Surrogate-model predictions

1. zincblende Si₀.₅Ge₀.₅ (F4̄3m), Hᵢ–N_{Ge} complex, atomically ordered alloy: estimated HSE06 (remark: shallow levels aren't counted) (-/0) charge transition level above the VBM 1.04 eV
2. monoclinic ordered Hf₀.₅Zr₀.₅O₂ (Pc), La_{Zr}–Ag_{Hf} complex, atomically ordered alloy: ML-predicted HSE06 (remark: shallow levels aren't counted) (4-/3-) charge transition level above the VBM 1.96 eV
3. monoclinic ZrO₂ (P2₁/c), Nᵢ–Mg_{Zr} complex: surrogate HSE06 (remark: shallow levels aren't counted) (0/+) charge transition level above the VBM 1.66 eV
4. 4H-SiC, N_{C}–Cl_{Si} complex: ML-predicted HSE06 (remark: shallow levels aren't counted) (2-/-) charge transition level above the VBM 3.11 eV
5. garnet Y₃Al₅O₁₂, diffusion of O-site Se via O vacancies, 2+ charge state: ML-estimated r2SCAN migration barrier 2.56 eV
6. zinc-blende GaP (F-43m), F on P's site next to interstitial Na: estimated HSE06 (remark: shallow levels aren't counted) (-/+) charge transition level below the CBM 0.76 eV
7. antiferrodistortive SrTiO₃, Nᵢ–Mg_{Ti} complex: ML-HSE06 binding energy of the complex (Mg_{Ti}× + Nᵢ••• ⇌ (Mg_{Ti}-Nᵢ)•••, positive means attraction) 0.77 eV
8. rutile SnO₂ (P4₂/mnm), N_{O}–Cu_{Sn} complex: estimated HSE06 (remark: shallow levels aren't counted) (2+/4+) charge transition level above the VBM 0.81 eV
9. 2H-AlN, V_{Al}–Cl_{N} complex: ML-estimated HSE06 (remark: shallow levels aren't counted) (0/+) charge transition level above the VBM 1.59 eV
10. β-Ga₂O₃, vanadium in an interstitial position adjacent to Ga-site Sn: ML-estimated HSE06 (remark: shallow levels aren't counted) (3+/4+) charge transition level above the VBM 1.65 eV
11. hexagonal GaN, W_{Ga}–Cu_{Ga} complex: surrogate HSE06 binding energy of the complex (Fermi level at the valence band maximum, positive means attraction) 0.84 eV
12. ferroelectric orthorhombic HfO₂, Cu_{Hf}–As_{O} complex: estimated HSE06 (remark: shallow levels aren't counted) (2-/0) charge transition level above the VBM 2.95 eV
13. bixbyite In2O3 (Ia-3), As on O's site next to P on In's site: ML-estimated HSE06 binding energy of the complex (Fermi level at the conduction band minimum, positive means attraction) 2.03 eV
14. C (Fd-3m), interstitial K next to interstitial Ni: estimated HSE06 binding energy of the complex (Kᵢ• + Niᵢ′ + e⁻ ⇌ (Kᵢ-Niᵢ)′, positive means attraction) 1.99 eV
15. diamond-cubic Ge (Fd3̄m), Oᵢ–S_{Ge} complex: surrogate HSE06 binding energy of the complex (S_{Ge}• + Oᵢ× ⇌ (S_{Ge}-Oᵢ)•, positive means attraction) 0.47 eV
16. cubic CdTe, Ti_{Cd}–Ga_{Cd} complex: ML-HSE06 binding energy of the complex (neutral defects, positive means attraction) 0.1 eV
17. Si-I, Pd_{Si}–In_{Si} complex: surrogate HSE06 binding energy of the complex (Fermi level in the middle of the gap, positive means attraction) 0.78 eV
18. ZnTe (F-43m), W migration by the vacancy mechanism, zinc-blende, on Zn's site, paired with a vacancy of Zn, charge +2: ML-HSE06 migration barrier 1.85 eV
19. Al2O3 (C2/m), S migration by the interstitial mechanism, θ-phase, charge +2: ML-estimated HSE06 migration barrier 0.77 eV
20. zincblende ZnSe, diffusion of interstitial Co, 1+ charge state: ML-r2SCAN migration barrier 0.46 eV
21. A-La₂O₃, Oᵢ–C_{La} complex: estimated HSE06 binding energy of the complex (C_{La}• + Oᵢ′′ ⇌ (C_{La}-Oᵢ)′, positive means attraction) 1.36 eV
22. zincblende BN, diffusion of interstitial Ca, 2+ charge state: surrogate HSE06 migration barrier 2.06 eV
23. alpha-quartz SiO₂ (P3₂21), V_{Si}–Ca_{Si} complex: ML-predicted HSE06 binding energy of the complex (neutral defects, positive means attraction) 4.19 eV
24. fcc Pt, diffusion of Pt-site Hf via Pt vacancies: ML-estimated r2SCAN migration barrier 1.59 eV
25. hexagonal GeO₂, Cuᵢ–Fe_{Ge} complex: ML-estimated HSE06 binding energy of the complex (Fermi level in the middle of the gap, positive means attraction) 1.05 eV
26. β-Si3N4 (P63/m), Y on Si's site next to interstitial Fe: ML-predicted HSE06 binding energy of the complex (Y_{Si}× + Feᵢ•• ⇌ (Y_{Si}-Feᵢ)••, positive means attraction) 1.71 eV